Q: What does ML-r²SCAN give for RaMg2Cr2Mo2O15 in #8 (for T = 300 K)?
A: The median mean free path (MFP) of heat-conducting phonons is 5.0 nm.